{"compound": "IrGa on ZnSe(001)", "method": "ML-DFT-r2SCAN", "interfacial energy σ [J/m2]": 0.90}
{"compound": "dinickel germanide/gallium nitride (0001) Schottky junction", "method": "ML-DFT-r2SCAN", "interfacial energy σ [J/m2]": 1.69}
{"compound": "zirconium monoarsenide/gallium nitride (0001) Schottky junction", "method": "ML-DFT-r2SCAN", "interfacial energy σ [J/m2]": 0.50}
{"compound": "hafnium trialuminide/zinc oxide (10-10) Schottky junction", "method": "ML-DFT-r2SCAN", "interfacial energy σ [J/m2]": -2.36}